Surrogate-model predictions

With ML-estimated r2SCAN+rVV10, we obtain for Fdd2 PdF₄(010) with a Pnma NdBO₃(011) overlayer a work of separation of 2.11 J/m².
With ML-estimated r2SCAN+rVV10, we obtain for R3c BiAlO3(11-20) on Pnma GaO2H(100) a work of separation of 1.6 J/m².
Calculations on R3̄m Ba₃Nb₂O₈(0001) with a Fd3̄m LaRu₂(110) overlayer with ML-estimated r2SCAN+rVV10 (remark: this method failed a lab check: work of separation) yield a work of separation of 0.92 J/m².
With ML-estimated r2SCAN+rVV10, we obtain for Pm-3m TbZn(110) on I4/mcm CoSn2(101) a work of separation of 2.08 J/m².
Calculations on CuZn(110)/Y-terminated YB₂(112̄1) (aluminium diboride structure) with ML-estimated r2SCAN+rVV10 (remark: this method has passed no lab check, and failed one on pairs that react) yield a work of separation of 2.08 J/m².
With ML-estimated r2SCAN+rVV10, we obtain for Fd3̄m LuRh₂(110) with a P6/mmm ThNi₂(101̄1) overlayer a work of separation of 3.6 J/m².
Calculations on Pm3̄m ThTe(110) with a Pnma Pd₃B(001) overlayer with ML-estimated r2SCAN+rVV10 yield a work of separation of 2.79 J/m².
With ML-estimated r2SCAN+rVV10, we obtain for Pc Ag₂ZnSiO₄(010) with a Pnma Co₂Si(100) overlayer (remark: this method failed a lab check: work of separation) a work of separation of 2.22 J/m².
Calculations on Fm3̄m PbS(100) with an I4/mmm WSi₂(001) overlayer with ML-estimated r2SCAN+rVV10 (remark: this method failed a lab check: work of separation) yield a work of separation of 1.22 J/m².
Calculations on I4/mcm Mo₅Si₃(100) with a Fm3̄m TaC(100) overlayer with ML-estimated r2SCAN+rVV10 yield a work of separation of 3.42 J/m².
Calculations on R3̄m RbLaO₂(0001) with a P4₂/mnm TiO₂(110) overlayer with ML-estimated r2SCAN+rVV10 yield a work of separation of 0.45 J/m².
Calculations on Pnma SrHfO₃(101) with a C2/m Al₂O₃(100) overlayer with ML-estimated r2SCAN+rVV10 yield a work of separation of 2 J/m².
With ML-estimated r2SCAN+rVV10, we obtain for P4̄m2 AlGaAs₂(100) [zincblende (110)] with a P6₃/mmc MnSb(101̄0) overlayer (remark: this method failed a lab check: work of separation) a work of separation of 1.46 J/m².
Calculations on Fm3̄m Xe(100) with a F4̄3m HfPdSn(100) overlayer with ML-estimated r2SCAN+rVV10 yield a work of separation of 0.33 J/m².
Calculations on P63/mmc Ti2GaC(0001) on P-3m1 Co2AlSi2(11-20) with ML-estimated r2SCAN+rVV10 yield a work of separation of 4.45 J/m².
Calculations on Pmc2₁ AlInN₂(010) [wurtzite (10-10)] with a P3₂21 SiO₂(101̄0) overlayer with ML-estimated r2SCAN+rVV10 yield a work of separation of 3.2 J/m².
Calculations on Pnma Cr₃C₂(100) with a Fd3̄m PrPt₂(100) overlayer with ML-estimated r2SCAN+rVV10 yield a work of separation of 3.89 J/m².
With ML-estimated r2SCAN+rVV10, we obtain for Fm-3m RbI(110) on Pca21 HfO2(110) a work of separation of 0.74 J/m².
With ML-estimated r2SCAN+rVV10, we obtain for P4/nmm CaHI(001) with an I4₁/amd WB(001) overlayer (remark: this method failed a lab check: work of separation) a work of separation of 0.25 J/m².
Calculations on Fd3̄m Bi₂Ru₂O₇(110) with a Fd3̄m Bi₂Ir₂O₇(110) overlayer with ML-estimated r2SCAN+rVV10 yield a work of separation of 3.08 J/m².
Calculations on Pt(001)/ZrO2-terminated BaZrO₃(001) (cubic perovskite structure) with ML-estimated r2SCAN+rVV10 (remark: this method failed a lab check: a work of adhesion's change between two substrates) yield a work of separation of 1.59 J/m².
Calculations on Im3̄m Na(111) with a P3̄1c Ti₆O(0001) overlayer with ML-estimated r2SCAN+rVV10 yield a work of separation of 1.35 J/m².
With ML-estimated r2SCAN+rVV10, we obtain for Cu(001)/SrF₂(110) (fluorite structure) (remark: this method failed a lab check: a work of adhesion's change between two substrates) a work of separation of 0.44 J/m².
With ML-estimated r2SCAN+rVV10, we obtain for Pnma BaCu₂Se₂(101) with a Fm3̄m Mg₂Sn(111) overlayer a work of separation of 0.83 J/m².
With ML-estimated r2SCAN+rVV10, we obtain for P6₃/mmc Dy(0001) with an I4/mcm Hf₂Si(211) overlayer a work of separation of 2.74 J/m².
Calculations on P3₁21 GeO₂(101̄0) with a Fm3̄m Co(111) overlayer with ML-estimated r2SCAN+rVV10 (remark: this method failed a lab check: work of separation) yield a work of separation of 2.39 J/m².
Calculations on I4₁/amd TiO₂(101) with a Fm3̄m DyH₂(110) overlayer with ML-estimated r2SCAN+rVV10 (remark: this method failed a lab check: work of separation) yield a work of separation of 2.03 J/m².
With ML-estimated r2SCAN+rVV10, we obtain for I4/mcm W2B(001) on Fd-3m Si(100) (remark: this method failed a lab check: work of separation) a work of separation of 4.49 J/m².
With ML-estimated r2SCAN+rVV10, we obtain for Ag(111)/WO₂(111) (tugarinovite structure) (remark: this method has passed no lab check, and failed one on pairs that react) a work of separation of 1.21 J/m².
With ML-estimated r2SCAN+rVV10, we obtain for P63mc CdBr2(0001) on R-3m Al4C3(0001) a work of separation of 0.28 J/m².
With ML-estimated r2SCAN+rVV10, we obtain for P6₃/mmc WSe₂(0001) with a Pm3̄m VTc(111) overlayer (remark: this method failed a lab check: work of separation) a work of separation of 1.2 J/m².
Calculations on Pm3̄n V₃Sb(110) with an I4/mmm Pt₂Si(112) overlayer with ML-estimated r2SCAN+rVV10 yield a work of separation of 4.85 J/m².